ML-r²SCAN+rVV10 predicts that AlYSe₃ (P2₁2₁2₁) (remark: without LO-TO splitting) has a highest zone-center phonon frequency of 414 cm⁻¹.

ML-DFT-r2SCAN gives YMg2Au8 (C2/m) a bulk modulus of 114 GPa.

ML-DFT-r2SCAN predicts that Er₃PdLu₂Ge₄ (P4̄m2) has a shear modulus of 45.4 GPa.

ML-DFT-r2SCAN predicts that a-Si-Zn (20 at.% Zn, balance Si) (remark: a learned potential made the glass) has a density of 3.90 g/cm³.

ML-r²SCAN+rVV10 with HSE06 band edges gives monolayer PdS2 on TiTe2 (remark: this method failed a lab check) an electron barrier of 0.97 eV.

ML-r²SCAN+rVV10 predicts that a-Al₀.₃₇Na₀.₃₂Hf₀.₃₁O₁.₃₃ (remark: a learned potential made the glass) has a Young's modulus of 98 GPa.

ML-r²SCAN+rVV10 gives La₂O₂S (0001) covered by KAs (001) (remark: this method failed a lab check) a work of separation of 0.32 J/m².

ML-r²SCAN+rVV10 with HSE06 band edges gives Mn on Sn's site in YAgSnS3 (C2/m) (in the growth that favours it most) (remark: further charges may be stable) a formation energy with Fermi level in mid gap of 0.43 eV.